The numbers that follow are not calculations or measurements: all are machine-learned estimates of what the specified method would give. Some random noise has been added.

Note that the ML-estimated r2SCAN best-site segregation energy for the N_i defect at the interface between RhSi and Ge(110) (remark: an idealized interface) is -1.3 eV.
With exchange and correlation described by ML-estimated r2SCAN, the segregation energy (minimum dopant energy over interface sites minus its energy within the semiconductor) for a single H interstitial at the plane of contact between BeAu (relaxed from COD 1510595) and Si(111) (remark: an idealized interface) is -0.39 eV.
The ML-estimated r2SCAN data give the segregation energy (energy change on moving the dopant from inside the semiconductor to its most stable interface site) for one Li atom in an interstitial position at the interface between ScAs and Ge(111) (remark: an idealized interface) as -0.09 eV.
In ML-estimated r2SCAN, the solute segregation energy (energy with the dopant at its preferred interface site less that with it in the semiconductor) associated with the Li/SiGe(110) heterointerface hosting the Fe_i defect (remark: an idealized interface) is -0.78 eV.
The table lists the ML-estimated r2SCAN bulk-to-interface transfer energy (dopant energy at the best interface site minus that in the semiconductor) for a single C atom replacing Si at the buried interface of TiPt3-covered Si(001) (remark: an idealized interface) as -0.5 eV.
Using ML-estimated r2SCAN, we find that the best-site segregation energy (interface minus semiconductor interior) for substitutional N on the Si site at the Si(111) face beneath a layer of W (bcc) (remark: an idealized interface) is -1.0 eV.
Density functional theory with ML-estimated r2SCAN puts the dopant segregation energy for the Zn_Si substitutional defect in the interfacial region of YH2/Si(001) (remark: an idealized interface) at -1.8 eV.
